Estimates for ideal, clean interfaces

| formula | functional | remark | work of separation [J/m²] |
|---|---|---|---|
| film of Ni(111) on Ca-terminated CaTiO₃(010) (orthorhombic perovskite structure) | estimated r2SCAN+rVV10 | this method failed a lab check: a work of adhesion's change between two substrates | 1.2 |
| Ni₃P(101)/ZrB₂(101̄1) interface | estimated r2SCAN+rVV10 | - | 3.8 |
| Cmc21 Mg2PN3(100) on P-3m1 MgO2H2(0001) | estimated r2SCAN+rVV10 | - | 1.2 |
| NbIr₃(100)/Ni(111) interface | estimated r2SCAN+rVV10 | - | 5.3 |
| Cu₃PSe₄(010)/Tb₂O₂Te(101) interface | estimated r2SCAN+rVV10 | - | 0.7 |
| Co₂Si(001)/LaPt₂(111) interface | estimated r2SCAN+rVV10 | - | 3.3 |
| C2/m Ni3Sn4(20-1) on R-3m TlBiTe2(0001) | estimated r2SCAN+rVV10 | this method failed a lab check: work of separation | 0.7 |
| Rb₂Se(110)/AlInN₂(100) [wurtzite (11-20)] interface | estimated r2SCAN+rVV10 | - | 0.7 |
| Pd(110)/Ca₃GeO(121) interface | estimated r2SCAN+rVV10 | this method failed a lab check: work of separation | 2.9 |
| Ce(111) on TaN-ended TaN(11−21) (ε-TaN structure) | estimated r2SCAN+rVV10 | this method has passed no lab check, and failed one on pairs that react | 3.4 |
| film of V(110) on Ti-terminated Ti₂GaC(0001) (211 MAX structure) | estimated r2SCAN+rVV10 | this method has passed no lab check, and failed one on pairs that react | 4.7 |
| CoPt(001)/YAg(110) interface | estimated r2SCAN+rVV10 | - | 3.8 |
| TaB(010)/In₂Si₂O₇(010) interface | estimated r2SCAN+rVV10 | this method failed a lab check: work of separation | 3.4 |
| GdNbO₄(110)/KBr(100) interface | estimated r2SCAN+rVV10 | - | 0.6 |
| NbTe₄(110)/Nb₂B₃(010) interface | estimated r2SCAN+rVV10 | - | 2.4 |
| Ag(111)/CuCl(111)A interface | estimated r2SCAN+rVV10 | this method failed a lab check: work of separation | 0.5 |